{"formula": "a-Al0.46Y0.38La0.12Si0.04O1.52", "xc": "an ML model of a learned potential", "mass density [g/cm3]": 4.32}
{"formula": "Na2B2S5(001) slab", "sg": "Pnma, #62", "xc": "ML-r²SCAN", "surface energy per unit area [J/m2]": 0.15}
{"formula": "Hg in Co at 700 K", "xc": "ML-r²SCAN", "free energy change per solute atom on segregation from the bulk to grain boundaries [eV]": -0.70}
{"formula": "KCs2FeO3(001) slab", "sg": "Pnma, #62", "case": "from the bulk band edges", "xc": "ML-HSE06", "ionisation energy [eV]": 2.83}
{"formula": "Mo", "sg": "Im-3m", "case": "dilute Au solute", "xc": "ML-r²SCAN", "solution energy E_sol (elemental solute reference) [eV]": 1.25}
{"formula": "LaV(PO4)2", "sg": "P1, #1", "xc": "ML-r²SCAN+U+rVV10", "predicted electronic band gap [eV]": 1.63}
{"formula": "Ba3HgSe4", "sg": "P-43m", "xc": "ML-r²SCAN+rVV10", "predicted electronic band gap [eV]": 1.45}
{"formula": "Cr2Rh(001) slab", "sg": "P4/nbm, #125", "xc": "an ML model of the study of adsorption in HSE06+D4 (starting from r²SCAN's structures)", "E_ads of OH (HSE06+D4) [eV]": -0.58}
{"formula": "Bi4Si3O12", "sg": "I-43d, #220", "case": "point defect H_i", "xc": "an ML model of the study of a defect (r²SCAN, against HSE06's band edges)", "remark": "further charges may be stable", "defect formation energy at mid-gap under the most favorable growth conditions [eV]": 1.06}
{"formula": "Ba7Te6Ir2Pt6", "sg": "R-3m", "xc": "ML-r²SCAN", "G [GPa]": 24.8}
{"formula": "AlGeS(01-15) slab", "sg": "R-3m, #166", "xc": "ML-r²SCAN+rVV10", "ionisation energy [eV]": 4.97}
{"formula": "Y6MgTe9S", "sg": "Pm, #6", "xc": "ML-HSE06+D3", "predicted electronic band gap [eV]": 0.81}
{"formula": "a-Hf0.54Al0.23Si0.23OxNy (N/(N+O) = 0.7)", "xc": "ML-r²SCAN+rVV10", "remark": "a learned potential made the glass", "mass density [g/cm3]": 7.37}
{"formula": "MoSeS(10-10) slab", "sg": "P63mc, #186", "case": "from the bulk band edges", "xc": "ML-r²SCAN", "ionisation energy [eV]": 5.17}
{"formula": "LuBi3O6", "sg": "Cm, #8", "xc": "ML-r²SCAN+U", "valence-band hole effective mass [m0]": 2.34}
{"formula": "rock-salt PdC", "xc": "ML-r²SCAN", "remark": "without LO-TO splitting", "highest phonon wavenumber at q = 0 (without LO–TO splitting) [cm⁻¹]": 693}